# Values estimated by a neural network for possibly hypothetical materials

- Sc(BF4)3 in P63/m: ML-r2SCAN + SOC spin-splitting energy ΔE (VB) 0.0 meV